Surrogate-model predictions (not first-principles results)

ML-r²SCAN with HSE06 band edges run on film of RhBi on Ge(110) (remark: this method failed a lab check) finished: electron barrier = 0.66 eV
ML-r²SCAN with HSE06 band edges run on film of Ca₅Au₃ on InP(110) (remark: this method failed a lab check) finished: electron barrier = 0.12 eV
ML-r²SCAN with HSE06 band edges run on film of YB₂ on GaN(101̄0) (remark: this method failed a lab check) finished: electron barrier = 0.85 eV
ML-r²SCAN with HSE06 band edges run on AuCu on AlGaAs2(001) (remark: this method failed a lab check) finished: electron barrier = 1.04 eV